ML estimates (not calculations).

Cd₀.₆₈₇₅Zn₀.₃₁₂₅Se₀.₁₂₅Te₀.₈₇₅/ZnCdTe (Zn content 18.75%), coherently strained to (110)-oriented CdTe
functional: ML-HSE06+SOC
remark: this method failed a lab check
conduction-band offset (second layer minus the first layer): 0.18 eV